Surrogate-model predictions

HoNiSb (110) (F-43m) grown on Si3Ge (112) (P-4m2) [diamond structure (110)] was studied in surrogate r2SCAN+rVV10, where its work of separation W_sep equals 2.1 J m-2.
Within surrogate r2SCAN+rVV10, P21/c As2Se3(010) on Fm-3m RbBr(110) is found to have a work of separation W_sep of 0.2 J m-2.
Within surrogate r2SCAN+rVV10, SrTl (100) (Pm-3m) grown on Au (111) (Fm-3m) is found to have a work of separation W_sep of 2.3 J m-2.
Within surrogate r2SCAN+rVV10, LaMg3 (111) (Fm-3m) grown on RbLaSe2 (0001) (R-3m) (remark: this method failed a lab check: work of separation) is found to have a work of separation W_sep of 0.4 J m-2.
Within surrogate r2SCAN+rVV10, I-42d CuInTe2(001) on I-43m Ca4Al6O13(100) is found to have a work of separation W_sep of 0.8 J m-2.
Cr2AlC (0001) (P63/mmc) grown on NiPS3 (001) (C2/m) was studied in surrogate r2SCAN+rVV10 (remark: this method failed a lab check: work of separation), where its work of separation W_sep equals 2.7 J m-2.
Ni3N (10-11) (P6322) grown on HfH2 (101) (I4/mmm) was studied in surrogate r2SCAN+rVV10, where its work of separation W_sep equals 3.6 J m-2.
HfSe3 (001) (P21/m) grown on BiO2 (100) (C2/c) was studied in surrogate r2SCAN+rVV10, where its work of separation W_sep equals 0.2 J m-2.
Y (0001) bonded to ThO2 (110) was studied in surrogate r2SCAN+rVV10 (remark: this method failed a lab check: a work of adhesion's change between two substrates), where its work of separation W_sep equals 1.6 J m-2.
BeS (100) (F-43m) grown on NaF (100) (Fm-3m) was studied in surrogate r2SCAN+rVV10, where its work of separation W_sep equals 0.7 J m-2.
Within surrogate r2SCAN+rVV10, LiZn (111) (Fd-3m) grown on PdGe (011) (Pnma) is found to have a work of separation W_sep of 1.9 J m-2.
Within surrogate r2SCAN+rVV10, ScAl3 (100) (Pm-3m) grown on Pd4Se (110) (P-421c) is found to have a work of separation W_sep of 4.9 J m-2.